Surrogate-model predictions

- bixbyite In2O3, Co_i defect and W on the In sublattice on neighbouring sites: ML-estimated HSE06 neutral complex dissociation energy -0.43 eV
- monoclinic ZrO2, V_Zr-Fe_i complex: ML-predicted HSE06 binding energy at E_F = mid-gap 3.73 eV
- wurtzite AlN, nearest-neighbour configuration of the V_N defect and Mn on the Al sublattice: surrogate HSE06 binding energy for E_F pinned at the valence band's top -1.17 eV
- 4H-SiC, potassium in place of one carbon atom next to an oxygen interstitial: ML-predicted HSE06 association energy for K_C(-1) + O_i(0) → K_C–O_i(-1) 1.86 eV
- B1 MgO, substitutional iron on the magnesium sublattice paired with substitutional lanthanum on the magnesium sublattice: ML-HSE06 binding energy (positive if they attract) (Fermi level at the conduction band's bottom) 0.96 eV
- silicon, interstitial N and one Cr atom in an interstitial position on neighbouring sites: ML-HSE06 binding energy at E_F = mid-gap 1.6 eV
- m-HfO2, Na on Hf's site next to W on Hf's site: ML-estimated HSE06 binding energy evaluated at mid-gap 1.73 eV
- wurtzite GaN, F on N's site next to interstitial Mn: estimated HSE06 complex binding energy, F_N(0) + Mn_i(0) → F_N–Mn_i(0) 1 eV
- SiGe, ordered as zinc blende (the real alloy is random), cadmium at a silicon site next to gallium on the silicon site: surrogate HSE06 binding energy for Cd_Si(0) + Ga_Si(-1) → Cd_Si–Ga_Si(-1) 0.05 eV
- zinc-blende GaAs, B on Ga's site next to interstitial Cr: ML-estimated HSE06 binding energy in the neutral charge state 0.22 eV
- wurtzite ZnO (space group P63mc), Hf on Zn's site next to interstitial Li: estimated HSE06 binding energy (Fermi level at mid-gap) -0.93 eV
- beta-Si3N4, Se on N's site next to a vacancy of Si: ML-predicted HSE06 binding energy (positive if they attract) (Se_N(+1) + v_Si(0) + h⁺ → Se_N–v_Si(+2)) 3.57 eV
- alpha-SnO, Hf substituting for Sn next to the Hf-on-Sn substitution: estimated HSE06 binding energy in the neutral charge state 0.11 eV
- β-Ga2O3 (space group C2/m), single P atom replacing Ga as a nearest neighbour of the Ga vacancy: ML-HSE06 binding energy of the neutral pair 6.01 eV
- crystalline InGaZnO4, with Ga and Zn ordered in rows, Zr on the Ga site next to a H_i interstitial: ML-estimated HSE06 charge-neutral pair binding energy -0.16 eV
- hexagonal La2O3, first-neighbour pair formed by the Hf-on-La substitution and the Te-on-O substitution: ML-predicted HSE06 fixed-charge binding energy (q = +7) 0.4 eV
- α-Al2O3, Nb_Al substitution beside a Ge_Al substitution: ML-HSE06 complex binding energy, Ge_Al(-1) + Nb_Al(0) → Ge_Al–Nb_Al(-1) 0.6 eV
- HfZrO4 (space group Pc), Mn atom occupying a Hf site next to Zn on the Zr site, an ordered alloy: ML-HSE06 binding energy evaluated at the host's own trapped hole's level 0.2 eV
- anatase TiO2, one F atom in an interstitial position in the first coordination shell of the N_O substitutional defect: ML-predicted HSE06 binding energy, neutral complex from neutral partners 1.51 eV
- diamond, complex of Sn in place of one C atom and a Ni atom at an interstitial site: surrogate HSE06 E_B (neutral) 0.55 eV
- tetragonal SrTiO3, Na_Sr substitutional defect and Be on the Ti sublattice on neighbouring sites: estimated HSE06 binding energy for Be_Ti(0) + Na_Sr(-1) + h⁺ → Be_Ti–Na_Sr(0) 0.33 eV
- zinc-blende ZnTe, 1NN complex of interstitial Fe with Re substituting for Zn: surrogate HSE06 complex binding energy, Re_Zn(-1) + Fe_i(0) → Re_Zn–Fe_i(-1) 0.33 eV
- α-quartz SiO2 (space group P3221), As on O's site next to Ga on Si's site: ML-estimated HSE06 binding energy when E_F lies at the valence band's top 5.39 eV
- h-BN (space group P63/mmc), Mn on B's site next to P on B's site: ML-estimated HSE06 E_B (neutral) 1.99 eV
- rhombohedral LaAlO3, Ga on the O site paired with Se at an O site: ML-estimated HSE06 fixed-charge binding energy for Ga_O(-1) + Se_O(0) → Ga_O–Se_O(-1) 0.66 eV
- 2H-WS2 (space group P63/mmc), 1NN complex of one W atom in an interstitial position with the O_S substitutional defect: surrogate HSE06 binding energy (positive if they attract) (O_S(0) + W_i(+2) → O_S–W_i(+2)) 0.19 eV
- ceria (CeO2) (space group Fm-3m), Zn_Ce-V_Ce complex: surrogate HSE06 neutral binding energy 1.23 eV
- 2H-MoS2 (space group P63/mmc), complex of a vacant S site and Zn substituting for Mo at nearest-neighbour separation: ML-HSE06 binding energy, neutral complex from neutral partners 1.44 eV
- fluorite CaF2, complex of an extra, interstitial Cl atom and interstitial O: surrogate HSE06 pair binding energy at total charge +2 0.15 eV
- HfSiO4 (space group I41/amd), C_O-N_O pair: estimated HSE06 binding energy (positive if they attract) (C_O(+2) + N_O(-1) → C_O–N_O(+1)) 3.16 eV
- CuAu-I ordered InGaAs2 (space group P-4m2), oxygen at an arsenic site paired with a Te_As substitution, an ordered alloy: surrogate HSE06 binding energy (positive if they attract) (between neutral defects) 0.06 eV